intermetallic Au2InGa (P21/m)
functional: ML-r2SCAN
Young's modulus: 59 GPa

intermetallic Pt4Au (I4/m)
functional: ML-r2SCAN
Young's modulus: 117 GPa

intermetallic CeIrCd (R-3m)
functional: ML-r2SCAN
mean interband ε2 from 800 to 2500 nm: 38

Yb6Ni16Ge8B2N3 (Cmc21)
functional: ML-r2SCAN
colour CIELAB (L*): 76

YFe2Cu2O4Se2(0 0 1) (I4/mmm)
functional: ML-r2SCAN
tensile surface stress averaged over directions: -0.1 N/m

UTc2 (Fd-3m)
functional: ML-r2SCAN
absorption of a small sphere in water (700 to 1350 nm): 2.4 μm²/μm³

rubidium silver fluoride (Rb3AgF7) (P4/mbm)
functional: ML-r2SCAN
density: 4.1 g/cm³

film of CuAu(101) on FeB-type HfSi(210)
functional: ML-r2SCAN+rVV10
spacing: 1.8 Å

barium mercury iodide (BaHg2I6) (P21/c)
functional: ML-HSE06
predicted least direct gap: 2.9 eV

sodium beryllium fluoride (Na2BeF4) (Pnma), 300 K
functional: ML-r2SCAN
lattice thermal conductivity (c): 2.8 W/(m K)

copper gallium aluminum sulfide (Cu2GaAlS4) (I-4)
functional: ML-r2SCAN
hole Frohlich coupling: 0.6

strontium indium ruthenium phosphide (Sr2InRu4P3) (P-4m2)
functional: ML-r2SCAN
permittivity at 633 nm (ε2): 17

Ru6RhPt5 (Immm)
functional: ML-r2SCAN
resistivity times mean free path along worst axis: 7 ×10⁻¹⁶ Ω m²

intermetallic PdCu3Au3 (R-3)
functional: ML-r2SCAN
reflectance (650 nm): 66 %

Y2V3Co4Ge6 (P6222)
functional: ML-r2SCAN
elastic constant (C11): 248 GPa

intermetallic NiZn2 (Fm-3m)
functional: ML-r2SCAN
magnetic moment: 0.00 μB/atom